Estimates, from a fitted model

For each compound: ML-estimated shear modulus [GPa]; ML-estimated Young's modulus [GPa]; ML-estimated thermal conductivity [W/(m K)]
ScPt₃B₀.₆₅C₀.₃₅ (Pm3̄m, no. 221) 79 207 20.5
F₆Mg₂Sr 37 92 3.63
Nb₀.₄₅Ca₀.₅₅B₂ 160 364 40.1
Zr0.5Y0.5O1.971 90 227 2.55
BiGaNb₂Ni₂ (I4̄2d, no. 122) 63 167 6.0
B₃F₁₈K₃Rb₂Zr 10 23.3 1.27
Sc₀.₄₂Ga₀.₅₈N 90 223 12.5
fluorine 3.5 8.9 2.33
Ba2CO4 (R-3) 19 48.9 2.00
CGe₄Mn₂Sc₄ 69 170 2.90
BrCdH₃O₅ 14 35.5 1.10
GaLa 31 79 6.2
Y3SiCuSe7 31 79 0.91
CGeMn₂ 76 191 13.9
BaGa₂O₇Sm₂ 74 185 2.61
SrMg(CS3)2 16 40.4 1.46
Cu₂Ga₀.₀₈Ge₀.₉₂Se₃ 22 55 1.57
CPt₃ 59 155 15.3
F₁₂MnSi₂ 15 34.4 2.33
Ca₀.₉Sr₀.₁TiO₃ 110 258 3.47
Eu2BaAl2Se7 20 51 0.79
Zn₀.₇₄Fe₀.₁₈Mg₀.₀₈Ga₁.₉Co₀.₁O₄ (Fd3̄m, no. 227) 78 205 5.5
Mo₂Nb 74 201 62
Gd₃N₂ 51 125 9.0
Ta₂Ti (P6/mmm, no. 191) 51 136 14.9
LuMg₀.₈Fe₀.₂ 27 67 15.9
SiMo5P2 (I4/mcm) 120 313 15.2
InCu3 38 102 116
BaBiS₃ 23 57 0.66
NbO₆TeYb 47 121 2.12
F₆MgRb₂Zn 43 105 3.88
AuTl 15 43.3 40.2